crystal  space group  theory  shear sound velocity [km s⁻¹]
Cu₂FeMnW₂  Cmmm, #65  ML-r2SCAN  2.7
Fe₃MoO₂₄P₆V₂  R3, #146  ML-r2SCAN+U  4.1
MnO₆SnV  Pca2₁, #29  ML-r2SCAN  3.9
CCo₂SiTh  Cmcm, #63  ML-r2SCAN  3.2
Al₄CSn₂  I4/mmm, #139  ML-r2SCAN  3.2
RhTaO4  I41md  ML-r2SCAN  3.3
CCo₂SiSnY₂  Cm, #8  ML-r2SCAN  3.1
Ag₂Ge₂HfSc  P3m1, #156  ML-r2SCAN  2.4
La₂O₇PrSb  Imma, #74  ML-r2SCAN+U  3.5
Br₄CdCs₂  P-3m1, #164  ML-r2SCAN+rVV10  1.12
Hf₅Pd₁₂Sb₂Ti₁₈Zn₃  Immm, #71  ML-r2SCAN  2.5
AgCuMgO₄  C2/m, #12  ML-r2SCAN+U  2.6
CaGe₅Y₆Zn₂  P6₃/mmc, #194  ML-r2SCAN  3.1
Al₅SrZn₇  Imm2, #44  ML-r2SCAN  2.8
BiS₄Sc₅  Pmmm, #47  ML-r2SCAN  3.3
Si₂Te₃  P1, #1  ML-r2SCAN+rVV10  1.4
Fe₅RuTi₆  Immm, #71  ML-r2SCAN  4.0
AgBaGa₆  P4/mmm, #123  ML-r2SCAN  2.2
Co₂CrZr₄  Immm, #71  ML-r2SCAN  2.5
Zn2(TeO3)Cl2  Pnma  ML-r2SCAN  2.1
ordered Ca₀.₂₅Sr₀.₇₅CO₃  P1, #1  ML-r2SCAN+U  2.9
CuRh₄Zr₃  R-3m, #166  ML-r2SCAN  1.6
Al₂Hf₂NiPd₃  P3m1, #156  ML-r2SCAN  2.4
AgIrO₈Sn₂  R3m, #160  ML-r2SCAN  2.8
Ag₂P₅Rb₁₃  P-3m1, #164  ML-r2SCAN+rVV10  1.6
AsSi₂Y₂  Immm, #71  ML-r2SCAN  3.3
BaCrO₁₀Si₄  P4/ncc, #130  ML-r2SCAN+U  3.1
K₂Se₃Ti  C2/c, #15  ML-r2SCAN+rVV10  1.7
CGe₄N₃Zr₈  P-3m1, #164  ML-r2SCAN  3.6
Ba₂CaTe₃  P-3m1, #164  ML-r2SCAN+rVV10  2.0
Tm4Cr7Zn6  Im-3m  ML-r2SCAN  2.6
Na5La5Si4N12  P-4b2  ML-r2SCAN  3.4